Neural-network predictions for materials that may not exist (not first-principles results)

With ML-r2SCAN+rVV10, we obtain for R3m GeTe(11-20) on Pnma BaSi2O5(100) (remark: this method failed a lab check) a W_sep of 0.2 J m⁻².

Calculations on cubic Fe (110) covered by cubic Ir (111) with ML-r2SCAN+rVV10 (remark: this method failed a lab check) yield a W_sep of 6.0 J m⁻².

Calculations on F-43m SiC(100) on P21/m TaSe3(001) with ML-r2SCAN+rVV10 (remark: this method failed a lab check) yield a W_sep of 2.0 J m⁻².

Calculations on rock-salt KH (100) covered by cubic Sr3SnO (110), fit 2 with ML-r2SCAN+rVV10 (remark: this method failed a lab check) yield a W_sep of 0.4 J m⁻².

Calculations on P4/nmm ZrSiS(001) on R-3c AlF3(01-12) with ML-r2SCAN+rVV10 (remark: this method failed a lab check) yield a W_sep of 0.3 J m⁻².

Calculations on P42/mnm TiO2(100) on C2/c BiVO4(010) with ML-r2SCAN+rVV10 (remark: this method failed a lab check) yield a W_sep of 1.2 J m⁻².

With ML-r2SCAN+rVV10, we obtain for P63/mmc MgMoN2(0001) on Pnma Cs2S(100) (remark: this method failed a lab check) a W_sep of 1.2 J m⁻².

Calculations on Ibam Ba2ZnSb2(010) on R-3m Ca2AsI(0001) with ML-r2SCAN+rVV10 (remark: this method failed a lab check) yield a W_sep of 0.3 J m⁻².

With ML-r2SCAN+rVV10, we obtain for hexagonal CdS (10-10) covered by rock-salt NdTe (100) (remark: this method failed a lab check) a W_sep of 0.8 J m⁻².

With ML-r2SCAN+rVV10, we obtain for cubic TaN (100) covered by bcc Mo (100) (remark: this method failed a lab check) a W_sep of 5.1 J m⁻².

With ML-r2SCAN+rVV10, we obtain for tetragonal NiF2 (110) covered by cubic VN (100), fit 2 (remark: this method failed a lab check) a W_sep of 1.1 J m⁻².

Calculations on cubic CoAl2O4 (100) covered by orthorhombic ZnGeN2 (010) with ML-r2SCAN+rVV10 (remark: this method failed a lab check) yield a W_sep of 3.0 J m⁻².

Calculations on L12 HfIr3 (111) covered by monoclinic Pd7Se2 (100) with ML-r2SCAN+rVV10 (remark: this method failed a lab check) yield a W_sep of 3.7 J m⁻².

Calculations on wurtzite-derived Mg2PN3 (100) covered by cubic Ar (110) with ML-r2SCAN+rVV10 (remark: this method failed a lab check) yield a W_sep of 0.2 J m⁻².

With ML-r2SCAN+rVV10, we obtain for P63mc AlN(0001)B on I-42d CdGeAs2(110), fit 2 (remark: this method failed a lab check) a W_sep of 1.6 J m⁻².

Calculations on trigonal Se (10-10) covered by fcc Ag (110) with ML-r2SCAN+rVV10 (remark: this method failed a lab check) yield a W_sep of 1.0 J m⁻².

Calculations on cubic CaSe (100) covered by tetragonal NbPd3 (101) with ML-r2SCAN+rVV10 (remark: this method failed a lab check) yield a W_sep of 1.6 J m⁻².

Calculations on pyrochlore La2Zr2O7 (110) covered by tetragonal MgF2 (110) with ML-r2SCAN+rVV10 (remark: this method failed a lab check) yield a W_sep of 0.7 J m⁻².

With ML-r2SCAN+rVV10, we obtain for orthorhombic Sr2Nb2O7 (010) covered by fcc Cu (100), fit 2 (remark: this method failed a lab check) a W_sep of 0.8 J m⁻².

With ML-r2SCAN+rVV10, we obtain for C2/m BiSe2(100) on Fm-3m LiF(100) (remark: this method failed a lab check) a W_sep of 0.2 J m⁻².

With ML-r2SCAN+rVV10, we obtain for hexagonal CaIn2P2 (0001) covered by cubic GaN (110) (remark: this method failed a lab check) a W_sep of 1.7 J m⁻².

With ML-r2SCAN+rVV10, we obtain for trigonal Ge2As2Te5 (0001) covered by hexagonal WS2 (0001) (remark: this method failed a lab check) a W_sep of 0.3 J m⁻².

With ML-r2SCAN+rVV10, we obtain for chalcopyrite CdSnSb2 (100) covered by cubic CaTe (100) (remark: this method failed a lab check) a W_sep of 0.4 J m⁻².

Calculations on rhombohedral RbLaO2 (10-14) covered by hexagonal AuSn (10-11) with ML-r2SCAN+rVV10 (remark: this method failed a lab check) yield a W_sep of 0.9 J m⁻².